Output of a DFT surrogate for known or invented materials (not calculations):

| Formula | Space group | Method | Highest polar longitudinal frequency [cm-1] |
|---|---|---|---|
| bismuth selenide iodide | Pnma | ML-r2SCAN and r2SCAN+rVV10 | 189 |